Surrogate-model predictions for possibly hypothetical materials (not calculations).

Within ML-r2SCAN+rVV10, 68.4TiO₂-21.7Ta₂O₅-9.9Nb₂O₅ glass (mol%) (remark: a learned potential made the glass) is found to have a Young's modulus of 100 GPa.
Within ML-r2SCAN+rVV10, tetragonal InAmO₄ in P4/nbm is found to have a plasma frequency of 1.18 eV.
Within ML-r2SCAN+rVV10, Ca(001) on Si-ended RuSi(111) (caesium chloride structure) (remark: this method failed a lab check) is found to have a work of separation of 2.29 J/m².
B₀.₄₄Ba₀.₄₁Y₀.₁₅O₀.₆₀₈N₀.₄₅₈ glass was studied in ML-r2SCAN with HSE06's shift (remark: a learned potential made the glass; this method failed a lab check), where its estimated Tauc gap equals 3.60 eV.
danburite (CaSi₂B₂O₈) (temperature: 300) was studied in ML-r²SCAN, where its mean lattice thermal conductivity with one isotope of each element at 300 K by the Boltzmann equation in r2SCAN equals 6.6 W/(m K).
Within ML-HSE06, tetragonal Na₄GeS₄ in P-42₁c is found to have an electronic permittivity of 3.64.
Within ML-r2SCAN+rVV10, amorphous Ge47Si40Sn13 oxide (remark: a learned potential made the glass) is found to have a Young's modulus of 56 GPa.
cubic iridium (100) on a hexagonal molybdenum diselenide (0001) substrate was studied in ML-r2SCAN+rVV10 (remark: this method failed a lab check), where its work of separation equals 1.47 J/m².